Surrogate-model predictions

[ML-estimated r2SCAN+rVV10] WC(10-10) [P-6m2]/LiGa(110) [Fd-3m] stack: work of separation = 2.47 J/m²
[ML-estimated r2SCAN+rVV10] Pm-3m PrHg(110) on F-43m AlSb(110) (remark: this method failed a lab check: work of separation): work of separation = 1.44 J/m²